Within ML-DFT-r2SCAN, La2O6SnZn (space group P-1, no. 2) is found to have a hole effective mass along [001] of 1.53 m_e.
NaBi2Cl7 (space group P-1) was studied in ML-r2SCAN+rVV10, where its hole effective mass along [001] equals 2.88 m_e.